Learned estimates of DFT results for possibly hypothetical materials:

ML-r²SCAN gives a (-111) slab of Pu3AlO6 (plutonium aluminum oxide) (P-1) an ionization potential (IP) of 2.85 eV.
ML-r²SCAN predicts that the Cs2O6TeW (100) surface (P2_13) has an ionization potential (IP) of 5.51 eV.
ML-r²SCAN predicts that the (110) surface of RbTiVS4 (Cm) has an ionization potential (IP) of 4.40 eV.
ML-r²SCAN predicts that a (11-20) slab of Sr4SnO6 (strontium tin oxide) (R-3c) has an ionization potential (IP) of 4.13 eV.
ML-r²SCAN gives the (010) surface of BaTe3Si8 (C2/c) an ionization potential (IP) of 4.43 eV.
ML-r²SCAN predicts that the (110) surface of BeAl2SiAs4 (Pmn21) has an ionization potential (IP) of 5.43 eV.
ML-r2SCAN+rVV10 predicts that the (11-22) surface of CaScAsSe (P3112) has an ionization potential (IP) of 4.40 eV.
ML-r2SCAN+rVV10 gives a (001) slab of Bi5CuS8 (bismuth copper sulfide) (C2) an ionization potential (IP) of 5.22 eV.
ML-r²SCAN predicts that the BaO10PtSi4 (001) surface (P4/ncc) has an ionization potential (IP) of 3.25 eV.
ML-r2SCAN+rVV10 predicts that a (013) slab of Sc2Sn2O7 (scandium tin oxide) (Pmmn) has an ionization potential (IP) of 6.76 eV.
ML-r²SCAN predicts that the digallium triselenide (100) surface (C2/m) has an ionization potential (IP) of 5.91 eV.
ML-r2SCAN+rVV10 gives a (111) slab of K5InO4 (potassium indium oxide) (Pbca) an ionization potential (IP) of 2.46 eV.
ML-r2SCAN+rVV10 predicts that a (001) slab of Ba2S3 (barium sulfide) (P2_1/c) has an ionization potential (IP) of 3.96 eV.
ML-r2SCAN+U+rVV10 predicts that the (210) surface of Cu2Cr2O7 (P-43m) has an ionization potential (IP) of 6.93 eV.
ML-r2SCAN+rVV10 gives the HfS6Si2 (0001) surface (P-31m) an ionization potential (IP) of 6.68 eV.
ML-r2SCAN+U predicts that a (01-12) slab of AgBiO2 (silver bismuth oxide) (R-3m) has an ionization potential (IP) of 4.71 eV.
ML-r²SCAN gives a (110) slab of MgHfMoO6 (magnesium hafnium molybdenum oxide) (P4_2nm) an ionization potential (IP) of 7.50 eV.
ML-r²SCAN gives the sodium indate (100) surface (P4_12_12) an ionization potential (IP) of 5.30 eV.
ML-r2SCAN+rVV10 predicts that the (11-1) surface of RbCd4AlAs4 (P2/m) has an ionization potential (IP) of 3.99 eV.
ML-r²SCAN predicts that the AsNaSc2Se2 (0001) surface (P-3m1) has an ionization potential (IP) of 2.08 eV.
ML-r²SCAN gives the (120) surface of LiLa2TaO6 (P21/c) an ionization potential (IP) of 5.93 eV.
ML-r²SCAN predicts that the (001) surface of Eu2La2O5 (P21/c) has an ionization potential (IP) of 2.02 eV.
ML-r²SCAN gives the BiNaO24P6Sn3 (21-31) surface (R3) an ionization potential (IP) of 7.15 eV.
ML-r²SCAN gives the (100) surface of Rb2ZrS3 (Cmcm) an ionization potential (IP) of 4.11 eV.
ML-r²SCAN predicts that the Ba6Dy2FeN7 (010) surface (P2_12_12) (remark: 4f levels left out) has an ionization potential (IP) of 1.73 eV.
ML-r²SCAN predicts that a (10-10) slab of Mg3Sc7Cd21As23 (magnesium scandium cadmium arsenide) (P6_3mc) has an ionization potential (IP) of 4.72 eV.
ML-r2SCAN+rVV10 predicts that the tin(II) telluride (041) surface (Cmcm) has an ionization potential (IP) of 4.59 eV.
ML-r²SCAN gives the O12P3SbTi (02-21) surface (R-3) an ionization potential (IP) of 7.90 eV.
ML-r2SCAN+rVV10 gives the (0001) surface of ZnSrSe2 (R-3m) an ionization potential (IP) of 6.14 eV.
ML-r²SCAN gives the (010) surface of Gd7YMo12O48 (Cm) an ionization potential (IP) of 7.81 eV.
ML-r²SCAN predicts that the O6RbSbTe (112) surface (Imma) has an ionization potential (IP) of 5.76 eV.
ML-r²SCAN gives a (301) slab of Sc2Bi2Se5 (scandium bismuth selenide) (P2_1) an ionization potential (IP) of 5.08 eV.